Estimates, from a fitted model

Columns: ML-estimated band gap [electron volts]; ML-estimated bulk modulus [GPa]; ML-estimated formation enthalpy [eV/atom]; ML-estimated modulus of rigidity [GPa]; ML-estimated average volume per atom [Å³/atom]
calcium holmium bismuth oxide (CaHoBiO4) = 3.30 74 -2.75 40.7 15.19
Cs4Tl9(SbS3)4 = 2.03 15.9 -0.60 7.8 31.2
Gd1.63Sc2.37S6 = 1.96 82 -2.26 38.7 21.1
As0.3P0.7 = 0.18 29.3 -0.03 22.7 20.3
Ba2ScInSe5 = 2.15 43.3 -1.78 22.8 28.6
Ge0.97Mn0.03I2 = 2.27 19.7 -0.29 9.9 35.4
Cu1.85Hg0.033Zn0.627Cd0.44SnS4.1 = 1.36 68 -0.56 26.6 20.6
Yb24BO39 = 4.99 153 -3.70 65 13.57
Tl0.2InCu0.7125Ag0.0375Te2 = 0.89 33.8 -0.34 16.7 30.4
KBaCO3F = 6.29 44.7 -2.63 19.8 16.95
YSbBiBrO4 = 2.19 73 -2.15 36.4 16.95
cadmium lead oxide (Cd0.25Pb0.75O) = 2.37 37.5 -1.13 20.2 18.40
ZnSb1.6Ir0.4O4 [#135] = 2.27 65 -1.49 24.3 14.42
InSe0.5Te0.5 = 0.78 32.2 -0.46 14.6 29.8
gallium aluminum sulfide (Ga1.98Al0.02S3) = 3.02 47.8 -1.06 25.4 21.5
K2Eu2Ti3O10 = 2.87 135 -3.23 71 12.81
BaHo0.96Nd0.04Fe2O5 = 1.32 130 -2.62 69 12.94
Sr3V5NO14 = 1.75 69 -2.69 37.3 13.55
cesium cadmium aluminum oxide (CsCdAlO3) = 3.85 79 -2.31 32.8 16.31
calcium lanthanum tin oxide (Ca0.94La0.06SnO3) = 4.68 166 -2.64 85 12.50
indium manganese nitride (In0.7Mn0.3N) = 0.96 153 -0.22 69 13.27
Ba3InSe4I = 2.73 32.6 -1.84 17.8 32.9
Na0.4Li0.6YbP2S6 = 1.85 34.6 -1.04 16.4 21.5
Al0.15In2.85AgAs2Se2 = 0.63 51 -0.39 20.5 27.2